Note: every value here is a machine-learned estimate of the named method's result; none was calculated or measured. Some random noise has been added.

The value we adopt for the estimated r2SCAN+rVV10 relaxed work of separation of Mg(0001) deposited over 2/3 ML of S on MgO(001) (rock salt structure) (remark: this method failed a lab check: a work of adhesion's change between two substrates) is 0.47 J/m².
This section concerns Co(0001) bonded to molybdenum disilicide-type WSi2(001) with 8.1 Cr atoms per square nanometre in between (remark: this method has passed no lab check, and failed one on pairs that react), whose relaxed interfacial work of separation in estimated r2SCAN+rVV10 is 4.4 J/m².
The estimated r2SCAN relaxed adhesion energy (work per area to split the interface, minimized over which surface keeps the impurity) for an interface holding 0.50 ML of B between In(101) and β-gallia-type Al2O3(100) (remark: not checked against measurements) is about 0.18 J/m².
Estimated interfacial work of separation (both surfaces relaxed, impurity retained by the one that binds it more strongly) for the CuPd(110)-on-tugarinovite-type WO2(100) interface carrying 11.7 atoms of B per square nanometre (remark: not checked against measurements) (estimated r2SCAN): about 1.73 J/m2.
Estimated work of separation (relaxed separated slabs minus the joined interface, per unit area, with the impurity on its preferred side) for Sr-ended SrMoO3(001) (cubic perovskite structure) coated with Cu(001), with 11.5 O atoms per square nanometre at the boundary (remark: this method has passed no lab check, and failed one on pairs that react) (estimated r2SCAN+rVV10): 2.69 J/m².
In this work, the work of adhesion (energy per area to part the interface into relaxed surfaces, leaving the impurity where the energy is lower) for Mg(0001)/Hf-ended orthorhombic perovskite-type SrHfO3(101) with S at a coverage of 0.87 ML between film and substrate (remark: not checked against measurements) at the estimated r2SCAN level is about 1.50 J/m2.
The table lists the estimated r2SCAN+rVV10 work of separation (relaxed separated slabs minus the joined interface, per unit area, with the impurity on its preferred side) for TiN(001) bonded to Ta2C(01-12) (anti-CdI2 structure) with a sheet density of 8.8e14 C atoms per cm² in between (remark: this method has passed no lab check, and failed one on pairs that react) as 1.11 J/m².
Applied to In(101) bonded to Ti-ended Mn5Si3-type Ti5Si3(0001) with 8.4 atoms of B per square nanometre in between (remark: this method has passed no lab check, and failed one on pairs that react), estimated r2SCAN+rVV10 gives the impurity-modified work of separation as 1.9 J/m2.
For a system consisting of the Pd(111)/rhombohedral MoB2-type MoB2(10-14) junction incorporating 7.1 B atoms per square nanometre (remark: not checked against measurements), the estimated r2SCAN relaxed separation energy per unit area is 2.6 J/m².
In this work, the relaxed separation work (lower of the values for leaving the impurity on the film or on the substrate) for W(110) deposited over 3.4e14 H atoms per square centimetre on B-type pentoxide-type Nb2O5(110) (remark: this method failed a lab check: a work of adhesion's change between two substrates) at the estimated r2SCAN+rVV10 level is about 1.5 J/m².
In this work, the film-substrate work of separation (including relaxation, with the impurity remaining on the surface where it is more stable) for Rh(111) on KBr(001) (rock salt structure) with Mn at 5.3 atoms per nm² trapped beneath the film (remark: this method failed a lab check: a work of adhesion's change between two substrates) at the estimated r2SCAN+rVV10 level is 1.16 J/m2.
Our estimated r2SCAN estimate of the work of separation (relaxed, with the impurity staying on whichever surface gives the lower energy) for the Mo(110)/Sc2O3(110) (bixbyite structure) interface after the addition of Mg at a coverage of 1/4 ML (remark: not checked against measurements) is 1.36 J/m2.
Here the interfacial work of separation (both surfaces relaxed, impurity retained by the one that binds it more strongly) for baddeleyite-type ZrO2(001) coated with Au(111), with a sheet density of 4.3e14 S atoms per cm² at the boundary (remark: not checked against measurements) is given by estimated r2SCAN as 0.2 J/m².
In the estimated r2SCAN description of Ag(111) deposited over an amount of H equivalent to 2/3 ML on B-ended aluminium diboride-type HfB2(0001) (remark: not checked against measurements), the relaxed separation energy per unit area is 0.9 J/m2.
